These calculated values have been blurred a little, so none is exact.

We report the approximate HSE06 (Ansatz, unrelaxed, k points: 2, spin orbit: False) electron barrier height shift for substitutional Sn on Si site 2 (2 Ti and 2 Si neighbors) in layer 1 of the a-Ti0.50Si0.50/Si interface (sample 10) as about 0.0 eV.
Property: bulk-to-site segregation energy; system: substitutional B on the Ge site coordinated by 5 Ti and 1 Ge (site 1) in an amorphous Ti0.50(Si,Ge)0.50 contact layer on Si0.5Ge0.5 (sample 13); approximate HSE06 + SOC value: about -0.41 eV.
Turning to the junction between GaAs and Al0.0625Ga0.9375As0.875Sb0.125 (substrate: GaAs(001)), the approximate HSE06 + SOC conduction band step from GaAs to Al0.0625Ga0.9375As0.875Sb0.125 amounts to -0.04 eV.
The approximate PBE0 number for the complex binding energy for (Li_Al-O_N)× formed from Li_Al′ + O_N• (> 0 is attractive) of the Li_Al–O_N pair in wurtzite AlN is about 1.01 eV.
The diffusion barrier in the (0 0 1) plane (upper limit) that approximate DFT (r2SCAN) assigns to interstitial fluorine (F_i) diffusion in ordered crystalline InGaZnO4 (q = -1) is about 1.36 eV.
In approximate DFT (r2SCAN), the segregation energy E_seg from the Si0.5Ge0.5 interior associated with Li_i at the Si0.5Ge0.5/Si(110) heterointerface (0.6×10¹⁴ per cm²) (remark: the alloy is an ordered stand-in) is about 0.04 eV.
